{"compound": "cubic MgZn7Se8", "space_group": "F-43m", "system": "at 300 K", "method": "ML-r²SCAN", "C_V per unit volume [MJ/(m³ K)]": 1.68}
{"compound": "tetragonal BaRuTeO6", "space_group": "P4_2nm", "system": "at 300 K", "method": "ML-r²SCAN", "C_V per unit volume [MJ/(m³ K)]": 2.21}
{"compound": "Sm2CuGeO6", "space_group": "P21/m", "system": "at 300 K", "method": "ML-r²SCAN", "C_V per unit volume [MJ/(m³ K)]": 2.75}
{"compound": "triclinic lanthanum scandium borate", "space_group": "P-1", "system": "at 300 K", "method": "ML-r²SCAN", "C_V per unit volume [MJ/(m³ K)]": 2.44}
{"compound": "orthorhombic niobium oxytrifluoride", "space_group": "Aem2", "system": "at 300 K", "method": "ML-r2SCAN+rVV10", "C_V per unit volume [MJ/(m³ K)]": 2.44}
{"compound": "tetragonal lanthanum orthoantimonate", "space_group": "I4_1/a", "system": "at 300 K", "method": "ML-r²SCAN", "C_V per unit volume [MJ/(m³ K)]": 2.22}
{"compound": "orthorhombic BaCa2O3", "space_group": "Immm", "system": "at 300 K", "method": "ML-r²SCAN", "C_V per unit volume [MJ/(m³ K)]": 2.21}
{"compound": "hexagonal germanium monoxide", "space_group": "P-62m", "system": "at 300 K", "method": "ML-r²SCAN", "C_V per unit volume [MJ/(m³ K)]": 2.09}
{"compound": "rhombohedral Ba5Ca5Se4S6", "space_group": "R3m", "system": "at 300 K", "method": "ML-r2SCAN+rVV10", "C_V per unit volume [MJ/(m³ K)]": 1.36}
{"compound": "hexagonal YCr3S6", "space_group": "P6_3/mcm", "system": "at 300 K", "method": "ML-r²SCAN", "C_V per unit volume [MJ/(m³ K)]": 1.88}
{"compound": "tetragonal Sb2PAuN2O9", "space_group": "P4/mmm", "system": "at 300 K", "method": "ML-r²SCAN", "C_V per unit volume [MJ/(m³ K)]": 1.81}
{"compound": "orthorhombic LiInSiS4", "space_group": "Imma", "system": "at 300 K", "method": "ML-r2SCAN+rVV10", "C_V per unit volume [MJ/(m³ K)]": 1.86}
{"compound": "monoclinic DyY2AlGa2O9", "space_group": "Cm", "system": "at 300 K", "method": "ML-r²SCAN", "C_V per unit volume [MJ/(m³ K)]": 2.83}
{"compound": "Ra4Nb2WO12", "space_group": "R3m", "system": "at 300 K", "method": "ML-r²SCAN", "C_V per unit volume [MJ/(m³ K)]": 2.27}
{"compound": "rhombohedral Sr3AlGaFeW2O12", "space_group": "R-3c", "system": "at 300 K", "method": "ML-r2SCAN+U", "C_V per unit volume [MJ/(m³ K)]": 2.75}
{"compound": "monoclinic CsK3Rb2Sn3Te3S6", "space_group": "P2_1", "system": "at 300 K", "method": "ML-r2SCAN+rVV10", "C_V per unit volume [MJ/(m³ K)]": 1.16}
{"compound": "cubic Sr6TaSe8", "space_group": "Fm-3m", "system": "at 300 K", "method": "ML-r²SCAN", "C_V per unit volume [MJ/(m³ K)]": 1.29}
{"compound": "orthorhombic CdBaO2", "space_group": "Pna2_1", "system": "at 300 K", "method": "ML-r²SCAN", "C_V per unit volume [MJ/(m³ K)]": 1.85}
{"compound": "trigonal NbTiBiO6", "space_group": "P312", "system": "at 300 K", "method": "ML-r²SCAN", "C_V per unit volume [MJ/(m³ K)]": 2.51}
{"compound": "triclinic La4Zr3O12", "space_group": "P-1", "system": "at 300 K", "method": "ML-r²SCAN", "C_V per unit volume [MJ/(m³ K)]": 2.28}
{"compound": "cubic Ba2TiSnS6", "space_group": "Fm-3m", "system": "at 300 K", "method": "ML-r²SCAN", "C_V per unit volume [MJ/(m³ K)]": 1.65}
{"compound": "monoclinic VSF3", "space_group": "P2_1/c", "system": "at 300 K", "method": "ML-r2SCAN+U", "C_V per unit volume [MJ/(m³ K)]": 2.37}
{"compound": "orthorhombic CsPrCdTe3", "space_group": "Cmcm", "system": "at 300 K", "method": "ML-r2SCAN+rVV10", "C_V per unit volume [MJ/(m³ K)]": 1.05}
{"compound": "trigonal GeCuMoF6", "space_group": "P-31c", "system": "at 300 K", "method": "ML-r2SCAN+U", "C_V per unit volume [MJ/(m³ K)]": 2.47}
{"compound": "hexagonal Sr5(PO4)3Br", "space_group": "P6_3/m", "system": "at 300 K", "method": "ML-r²SCAN", "C_V per unit volume [MJ/(m³ K)]": 2.00}
{"compound": "triclinic CaMg8Hg3S12", "space_group": "P1", "system": "at 300 K", "method": "ML-r2SCAN+rVV10", "C_V per unit volume [MJ/(m³ K)]": 1.56}
{"compound": "trigonal Cs3As2H9", "space_group": "P-3m1", "system": "at 300 K", "method": "ML-r2SCAN+rVV10", "C_V per unit volume [MJ/(m³ K)]": 1.23}
{"compound": "orthorhombic Fr2S2", "space_group": "Immm", "system": "at 300 K", "method": "ML-r2SCAN+rVV10", "C_V per unit volume [MJ/(m³ K)]": 0.96}
{"compound": "monoclinic gadolinium fluoride sulfate", "space_group": "P2_1/c", "system": "at 300 K", "method": "ML-r2SCAN+U", "C_V per unit volume [MJ/(m³ K)]": 2.28}
{"compound": "tetragonal CdZn7Te8", "space_group": "P4/nmm", "system": "at 300 K", "method": "ML-r²SCAN", "C_V per unit volume [MJ/(m³ K)]": 1.37}
{"compound": "rhombohedral Cd12Se3S10", "space_group": "R3m", "system": "at 300 K", "method": "ML-r2SCAN+rVV10", "C_V per unit volume [MJ/(m³ K)]": 1.51}
{"compound": "trigonal Nb2Ni2IrPtO12", "space_group": "P31m", "system": "at 300 K", "method": "ML-r2SCAN+U", "C_V per unit volume [MJ/(m³ K)]": 2.79}